Surrogate-model predictions

Ni at an interstitial site neighboring a B dopant on a C site in 4H-carborundum in P63mc was studied in ML-estimated HSE06, where its pairing energy for B(C)^{0} + Ni(i)^{+} ⇌ (B(C)–Ni(i))^{+} (energy cost of separating the pair) equals 1.61 eV.
Within ML-estimated HSE06, Na at an interstitial site neighboring a Ge dopant on a W site in 2H-tungsten(IV) selenide in P63/mmc is found to have a pairing energy for Fermi level at the conduction band minimum (energy cost of separating the pair) of 0.9 eV.
N on F's site next to a vacancy of Ca in CaF2 in Fm-3m was studied in estimated HSE06, where its pairing energy for Fermi level in the middle of the gap (energy cost of separating the pair) equals -0.5 eV.
Interstitial Li next to interstitial Na in α-SnO in P4/nmm was studied in surrogate HSE06, where its pairing energy for Fermi level at the conduction band minimum (energy cost of separating the pair) equals -0.08 eV.